Machine-learning estimates, not calculations

Crystal, System, Functional, Remark, Distance of the -2/-4 level below the conduction band [eV]
monoclinic HfO2, Na on Hf's site next to interstitial F, ML-predicted HSE06, shallow levels aren't counted, 3.24